# Estimates from a network trained on simulations for possibly hypothetical materials

an ML model of a learned potential gives amorphous Mg60La20Ta11S9 oxide a mass density of 4.81 g/cm^3.
ML-r2SCAN with HSE06's shift gives a-Hf-Y-Al-O (cation ratio Hf:Y:Al = 35:34:31) (remark: a learned potential made the glass; this method failed a lab check) an estimated optical band gap (Tauc) of 5.67 eV.
ML-r2SCAN+rVV10 predicts that amorphous La oxynitride with 33% N (remark: a learned potential made the glass) has a mass density of 6.04 g/cm^3.
ML-r2SCAN+rVV10 predicts that Rb2LuScS4 (P-3m1) has a ΔH_f of -2.09 eV per atom.
ML-r2SCAN gives orthorhombic Mo2C (101) an E_vac − E_F of 3.99 eV.
ML-r2SCAN+rVV10 gives Cr2Mo7WO30 (#1) a K_0 of 42.6 GPa.
ML-r2SCAN predicts that a ScB12/GaN (0001) Schottky contact has a γ_int of 0.36 J/m².
ML-r2SCAN+U predicts that AlBa2Mn2Cl11 (I4/mmm) has an average electron effective mass of 1.98 mₑ.